Amm2 BaTiO$_{3}$(100) on Fm-3m NaI(100), lattice match 2 was studied in ML-r2SCAN+rVV10 with HSE06 band edges, where its valence offset (film less substrate) equals -1.95 eV.
I-42m Cu$_{2}$CdGeTe$_{4}$(103) on R-3m La$_{2}$GeI$_{2}$(0001) was studied in ML-r2SCAN+rVV10 with HSE06 band edges, where its valence offset (film less substrate) equals 0.22 eV.
Within ML-r2SCAN+rVV10 with HSE06 band edges, I-4 BPO$_{4}$(100) on R3c Ag$_{3}$AsSe$_{3}$(11-20) is found to have a valence offset (film less substrate) of -6.64 eV.
Within ML-r2SCAN+rVV10 with HSE06 band edges, P2$_{1}$ HfZrO$_{4}$(10-2) [ferroelectric hafnia (210)] on Pna2$_{1}$ MgGeN$_{2}$(010) is found to have a valence offset (film less substrate) of -1.34 eV.